Estimates for ideal, clean interfaces

When CuPd(110) on Na2O(110) (antifluorite structure) is calculated with ML-r²SCAN+rVV10 (remark: this method failed a lab check: a work of adhesion's change between two substrates), the separation work is 1.36 J/m^2. We ran ML-r²SCAN+rVV10 on P6_3/mmc hafnium(10-11) grown on P4/mbm Ta3B2(100) and found that its ideal work of separation (W_sep) is 4.55 J/m^2. We ran ML-r²SCAN+rVV10 on Fm-3m Pt(111) on Pm-3m TmIn3(111) and found that its ideal work of separation (W_sep) is 3.65 J/m^2. When Cmcm VB(010) on Pmc21 AlGaN2(010) [wurtzite (10-10)] is calculated with ML-r²SCAN+rVV10 (remark: this method failed a lab check: work of separation), the ideal work of separation (W_sep) is 2.86 J/m^2. We ran ML-r²SCAN+rVV10 on Pmmn TaNi3(010) grown on Fd-3m silicon(100) (remark: this method failed a lab check: work of separation) and found that its ideal work of separation (W_sep) is 4.34 J/m^2. When Pm-3m LuPd(110) grown on I4/mmm zirconium trialuminide (001) is calculated with ML-r²SCAN+rVV10, the ideal work of separation (W_sep) is 2.68 J/m^2. We ran ML-r²SCAN+rVV10 on P-3m1 La2O2S(0001) on P212121 GeF2(101) and found that its ideal work of separation (W_sep) is 0.62 J/m^2. When P-6m2 ZrTe(10-11) on Pnma Ni2Si(001) is calculated with ML-r²SCAN+rVV10, the ideal work of separation (W_sep) is 3.11 J/m^2. When P4/mmm TaRu(110) grown on I4/mmm OsAl2(001) is calculated with ML-r²SCAN+rVV10 (remark: this method failed a lab check: work of separation), the ideal work of separation (W_sep) is 3.84 J/m^2. When R-3m PdCoO2(0001) grown on Pm-3m YbPd(111) is calculated with ML-r²SCAN+rVV10, the ideal work of separation (W_sep) is 4.04 J/m^2. We ran ML-r²SCAN+rVV10 on Fd-3m cobalt chromite (110) grown on Fd-3m magnesium aluminate (110) and found that its ideal work of separation (W_sep) is 4.65 J/m^2. When P4/nmm actinium oxychloride (001) grown on R-3m KSmS2(10-14) is calculated with ML-r²SCAN+rVV10, the ideal work of separation (W_sep) is 0.7 J/m^2. When Pnma dinickel germanide (001) grown on P6_3/mmc zirconium(10-11) is calculated with ML-r²SCAN+rVV10, the ideal work of separation (W_sep) is 4.55 J/m^2. When F-43m ZnTe(100) on F-43m SiC(100) is calculated with ML-r²SCAN+rVV10, the ideal work of separation (W_sep) is 2.73 J/m^2. We ran ML-r²SCAN+rVV10 on I4_1/amd tin(110) grown on R-3m NaInSe2(10-14) (remark: this method failed a lab check: work of separation) and found that its ideal work of separation (W_sep) is 0.44 J/m^2. We ran ML-r²SCAN+rVV10 on Fd-3m TiW(110) [bcc (110)] grown on I4/mmm NbPd3(101) and found that its ideal work of separation (W_sep) is 4.41 J/m^2.